According to ML-r2SCAN+rVV10, a Pt(001) coating on MnP-type NiGe(210) (remark: this method failed a lab check) has a work of separation of 3.6 J/m².

According to ML-DFT-HSE06, Co₂AsN (Pmn2₁) has an estimated band gap of 0.0 eV.

According to ML-DFT-r2SCAN, amorphous Sn₀.₄₁Ga₀.₃₄Zn₀.₁₃Mg₀.₁₂O₁.₅₈ (remark: a learned potential made the glass) has a static dielectric constant of 13.

At the ML-r2SCAN+rVV10 with HSE06 band edges level, an Os(0001) coating on rock salt-type BaO(110) shows an electron barrier of 0.9 eV.

At the ML-r2SCAN+rVV10 level, amorphous Se₀.₈₂Ge₀.₁Al₀.₀₈ (remark: a learned potential made the glass) shows a formation energy of -0.2 eV/atom.

According to ML-DFT-r2SCAN, a W₃Ir/HfSiO₄ stack (remark: a learned potential made the glass; this method failed a lab check) has an effective work function of 4.4 eV.

According to ML-DFT-r2SCAN, Sr₇H₁₂I₂ (P6̄) has a mean electron effective mass of 2.7 electron masses.

At the ML-r2SCAN and HSE06 level, AgBiZn₂Br₈ (I422) shows an electronic permittivity of 4.0.

At the ML-r2SCAN+rVV10, without spin-orbit coupling, averaged at 300 K, over all directions level, Sr₇SnI₁₄F₂ (P3̄m1) shows a mean hole mass of 3.1 mₑ.

According to ML-BEEF-vdW, on RPBE's structures, the (001) surface of Ga4Ge3 (I4/mmm) has an adsorption energy of H by BEEF-vdW of 0.3 eV.

At the ML-r2SCAN+rVV10 level, amorphous Bi48Al39Hf13 oxide (remark: a learned potential made the glass) shows a formation energy of -2.4 eV/atom.

At the ML-DFT-r2SCAN level, the Nb₃In/CdSe(0001) contact shows an interface energy of 0.2 J/m².